# Output of a DFT surrogate for known or invented materials (not first-principles results)

HgMgTe2 (P3m1, trigonal), fluorine incorporated on the tellurium sublattice by ML-HSE06 hybrid DFT (remark: further charges may be stable) -> (0/+) level relative to the valence band maximum 0.96 eV